These calculated values have been blurred a little, so none is exact

compound & space group & system & theory & remark & result \\
\hline
rutile germanium(IV) oxide & P4_2/mnm & Al substitutional on Ge next to an As substitutional on Ge & approximate HSE06 & - & pair binding energy (positive means attraction) for EF at midgap 0.47 eV \\
low quartz (silicon(IV) oxide) & - & S substitutional on O next to a Sn substitutional on Si & approximate HSE06 & S_O–Sn_Si(+3) may not be converged; S_O(+2) may not be converged; the host may rearrange around S_O(+2) & pair binding energy (positive means attraction) for EF at the VBM 2.53 eV \\
monoclinic ordered Hf0.5Zr0.5O2 & Pc & C substitutional on O next to a Mg substitutional on Hf, atomically ordered alloy & approximate HSE06 & - & pair binding energy (positive means attraction) for C_O⁺¹ + Mg_Hf⁻² -> (C_O–Mg_Hf)⁻¹ 0.46 eV \\
zincblende indium monophosphide & - & Mg substitutional on In next to a Mg substitutional on In & approximate HSE06 & the host may rearrange around Mg_In–Mg_In(0) & pair binding energy (positive means attraction) for Mg_In⁻¹ + Mg_In⁻¹ + 2 h⁺ -> (Mg_In–Mg_In)⁰ 0.1 eV \\
polar orthorhombic hafnium(IV) oxide & Pca2_1 & C substitutional on O next to a Si substitutional on Hf & approximate HSE06 & some electrons of C_O–Si_Hf(-4) may be the host's own & pair binding energy (positive means attraction) for C_O⁻² + Si_Hf⁻² -> (C_O–Si_Hf)⁻⁴ -0.16 eV \\
α-aluminum(III) oxide & - & Mg substitutional on Al next to a Mg substitutional on Al & approximate HSE06 & - & pair binding energy (positive means attraction) for neutral defects 0.54 eV \\
c-boron nitride & - & S substitutional on N next to a S substitutional on N & approximate HSE06 & - & pair binding energy (positive means attraction) for neutral defects 1.04 eV \\
diamond-cubic germanium & - & substitutional S impurity next to a H interstitial & approximate HSE06 & - & pair binding energy (positive means attraction) for S_Ge⁰ + H_i⁺¹ -> (S_Ge–H_i)⁺¹ 1.58 eV \\
β-trisilicon tetranitride & - & Al substitutional on Si next to an Al substitutional on Si & approximate HSE06 & - & pair binding energy (positive means attraction) for EF at the VBM 0.17 eV \\
CaF2 & Fm-3m & O on F's site next to Y on Ca's site & approximate HSE06 & - & pair binding energy (positive means attraction) for neutral defects 5.79 eV \\
4H-carborundum & P6_3mc & B substitutional on C next to a Cl substitutional on C & approximate HSE06 & - & pair binding energy (positive means attraction) for B_C⁻¹ + Cl_C⁰ -> (B_C–Cl_C)⁻¹ 0.67 eV \\
beta-Ga2O3 & C2/m & S on O's site next to Zr on Ga's site & approximate HSE06 & - & pair binding energy (positive means attraction) for S_O⁰ + Zr_Ga⁺¹ -> (S_O–Zr_Ga)⁺¹ -0.29 eV \\